Machine-learning estimates for real and hypothetical materials:

Calculations on Na2LiBeBr6 (P1) with ML-r2SCAN+U+rVV10 shifted to the HSE06 gap yield a direct-transition absorption onset at α = 10 × 10⁴ cm⁻¹ of 2.24 eV. Calculations on a neutral Cu vacancy in Mg2CuAg (P4/mmm) with ML-r²SCAN yield a change in net spin moment caused by a single vacancy of 0.001 Bohr magnetons. Calculations on tetragonal K$_2$MgH$_4$(001) grown on 413 MAX phase AlTi$_4$N$_3$(0001), lattice match 2 with ML-r2SCAN+rVV10 yield a closest atomic contact across the interface of 1.91 Å. With ML-r2SCAN+rVV10, we obtain for rhombohedral TiH$_2$RhS$_6$ (R$\bar{3}$m) a luminous transmittance of a 10 nm thick film of 50.7 %. With ML-r²SCAN, we obtain for SrNiPdGa (R3m) an A$_U$ of 1.70. With ML-r²SCAN, we obtain for tetragonal Ca$_2$InO$_3$Br (P4/nmm) a width of the widest forbidden frequency range between phonon bands of 13 cm^-1. With ML-r2SCAN+U shifted to the HSE06 gap, we obtain for orthorhombic Fr$_2$Cs$_2$NiMoF$_{10}$ (Cmc2$_1$) a predicted excess of the optical onset over the energy gap of 2.680 eV. Calculations on trigonal C$_9$H$_7$NS$_2$ (P$\bar{3}$) with ML-r²SCAN yield an electron polaron effective mass of 5.1 m_0. Calculations on triclinic Li$_2$CaI$_4$ (P1) with ML-r2SCAN shifted to the HSE06 gap+SOC yield a long-wavelength birefringence of 0.0125. Calculations on hexagonal Hf$_6$BTe$_2$ (P$\bar{6}$2m) with ML-r²SCAN yield an interband imaginary permittivity ε″ at 1.5 eV of 29.2. Calculations on rhombohedral Na$_6$In$_2$MoN$_6$ (R$\bar{3}$) with ML-r²SCAN yield a density of states effective mass of holes of 7.7 m_0. With ML-r2SCAN shifted to the HSE06 gap, we obtain for KRbV2O6 (C2/c) a birefringence at 589 nm of 0.151.